At the ML-r2SCAN with HSE06 band edges level, Bi on the F site in Ba$_2$ZnF$_6$ in I4/mmm, #139 (remark: further charges may be stable) shows a charge-state transition level (+/0) referenced to the VBM of 3.2 eV.